# Approximate values from a learned model for real and hypothetical materials

With ML-r2SCAN with HSE06 band edges, we obtain for the point defect C_{As} in SbO(AsO4) in P2_12_12_1, #19 (remark: further charges may be stable) an ε(0/-) − Ev of 1.84 eV.
With ML-r2SCAN, we obtain for SrCdTe2Pd2O12 in P-1, #2 a CBM effective mass of 3.2 m_0.
With ML-r2SCAN+rVV10, we obtain for titanium magnesium silicon oxide glass (Ti0.66Mg0.22Si0.12O1.78) (remark: a learned potential made the glass) a per-atom formation energy of -3.21 eV atom⁻¹.
With ML-HSE06, we obtain for K2NaCrBr6 in P2_1/c, #14 an estimated E_gap of 3.18 eV.
Calculations on BaAl2O4 in P2_1, #4 with ML-r2SCAN yield a CBM effective mass of 0.45 m_0.
Calculations on SnPd2B in Pm with ML-r2SCAN yield a shear modulus G of 40.2 GPa.
With ML-r2SCAN+rVV10 with HSE06 band edges, we obtain for a film of W (110) on PbO (001) an n-SBH of 0.64 eV.
With ML-r2SCAN, we obtain for Li4OF2 in C2/m a shear modulus G of 34.3 GPa.